Machine-learning estimates, not calculations

ML-r²SCAN+rVV10 run on P-6m2 molybdenum monocarbide (11-20) deposited on Pm-3n Mo₃Ga (100) finished: work of separation = 5.52 J/m²
ML-r²SCAN+rVV10 run on vanadium (110) on a N-terminated tungsten carbide-structured tantalum nitride (10−12) substrate (remark: this method has passed no lab check, and failed one on pairs that react) finished: work of separation = 4.43 J/m²
ML-r²SCAN+rVV10 run on I4/mcm Pt₃Ge (112) deposited on P6/mmm ThNi₂ (10-11) finished: work of separation = 3.9 J/m²
ML-r²SCAN+rVV10 run on P6₃/mmc cobalt (10-10) deposited on Pnma titanium monosilicide (001) finished: work of separation = 3.48 J/m²
ML-r²SCAN+rVV10 run on I-4 Ni3P(110) on Pm-3m Na3OCl(110) (remark: this method failed a lab check: work of separation) finished: work of separation = 0.87 J/m²
ML-r²SCAN+rVV10 run on Fm-3m scandium monosulfide (100) deposited on C2/m cobalt monogermanide (100) finished: work of separation = 1.76 J/m²
ML-r²SCAN+rVV10 run on Pnnm tetraindium triselenide (100) deposited on Immm K₂PtS₂ (001) finished: work of separation = 0.42 J/m²
ML-r²SCAN+rVV10 run on P4₂/mnm iridium oxide (100) deposited on Ia-3 dysprosium oxide (110) (remark: this method failed a lab check: work of separation) finished: work of separation = 2.06 J/m²
ML-r²SCAN+rVV10 run on I4/mmm HfH2(101) on P-31c Ti6O(0001) finished: work of separation = 3.46 J/m²
ML-r²SCAN+rVV10 run on Pm-3m NdZn (110) deposited on I4/mmm tungsten disilicide (001) finished: work of separation = 2.95 J/m²
ML-r²SCAN+rVV10 run on C2/m TaSb2(20-1) on P-3m1 SrMg2Sb2(10-11) (remark: this method failed a lab check: work of separation) finished: work of separation = 0.7 J/m²
ML-r²SCAN+rVV10 run on P-3m1 Zr₅Te₆ (10-10) deposited on I4/mcm barium ditelluride (101) (remark: this method failed a lab check: work of separation) finished: work of separation = 1.15 J/m²
ML-r²SCAN+rVV10 run on Fd-3m NdMg₂ (111) deposited on Im-3m tungsten (110) finished: work of separation = 3.15 J/m²
ML-r²SCAN+rVV10 run on Im-3m Na(100) on Fm-3m SrF2(110) (remark: this method failed a lab check: work of separation) finished: work of separation = 0.42 J/m²
ML-r²SCAN+rVV10 run on C2/m nickel phosphorus trisulfide (001) deposited on P6₃/mmc silver cobalt oxide (0001) finished: work of separation = 1.03 J/m²
ML-r²SCAN+rVV10 run on C2/m Ga₄GeO₈ (001) deposited on I-42d CuBSe₂ (110) finished: work of separation = 0.92 J/m²
ML-r²SCAN+rVV10 run on P6₃/mmc Ti₂AlC (0001) deposited on Pm-3m ErMg (110) finished: work of separation = 2.99 J/m²
ML-r²SCAN+rVV10 run on Pm-3m LuPd (111) deposited on R-3m cesium dichloroiodide (01-12) (remark: this method failed a lab check: work of separation) finished: work of separation = 2.45 J/m²
ML-r²SCAN+rVV10 run on I4/m barium calcium tungstate (110) deposited on I4/mmm tin(IV) fluoride (001) finished: work of separation = 0.6 J/m²
ML-r²SCAN+rVV10 run on Fm-3m Pd(110) on P4/nmm BiOI(001) (remark: this method failed a lab check: work of separation) finished: work of separation = 0.97 J/m²
ML-r²SCAN+rVV10 run on Pm-3m YPd₃ (111) deposited on P6₃/mmc tantalum disulfide (0001) finished: work of separation = 2.1 J/m²
ML-r²SCAN+rVV10 run on Fm-3m palladium (110) deposited on Pnnm Pd₂B (101) finished: work of separation = 3.98 J/m²
ML-r²SCAN+rVV10 run on P-6m2 MoC(11-20) on P63/mmc Nb2AlC(0001) finished: work of separation = 5.17 J/m²
ML-r²SCAN+rVV10 run on P6/mmm LaZn₅ (10-10) deposited on Pm-3m Pd₃Sn (110) finished: work of separation = 4.02 J/m²
ML-r²SCAN+rVV10 run on Fm-3m silver (111) deposited on Pnma strontium indate (100) (remark: this method failed a lab check: work of separation) finished: work of separation = 1.44 J/m²
ML-r²SCAN+rVV10 run on P21/m PbTi3O7(001) on P-3m1 MgBe2N2(0001) finished: work of separation = 1.19 J/m²
ML-r²SCAN+rVV10 run on Pm-3n trimolybdenum silicide (111) deposited on Pm-3n Mo₃Ge (100) finished: work of separation = 4.79 J/m²
ML-r²SCAN+rVV10 run on R-3c titanium(III) oxide (01-12) deposited on Cm AlGa₃N₄ (010) [wurtzite (11-20)] (remark: this method failed a lab check: work of separation) finished: work of separation = 2.79 J/m²
ML-r²SCAN+rVV10 run on I4/mcm ditantalum boride (101) deposited on P6₃/mmc zinc (10-10) finished: work of separation = 3.34 J/m²
ML-r²SCAN+rVV10 run on I4/m Hf5Te4(110) on Fm-3m LaMg3(100) finished: work of separation = 1.24 J/m²
ML-r²SCAN+rVV10 run on cobalt (0001) on a Ca-terminated calcium titanate (010) substrate (remark: this method failed a lab check: a work of adhesion's change between two substrates) finished: work of separation = 1.17 J/m²
ML-r²SCAN+rVV10 run on Cmcm hafnium disilicide (010) deposited on Pm-3m barium stannate (100) (remark: this method failed a lab check: work of separation) finished: work of separation = 2.67 J/m²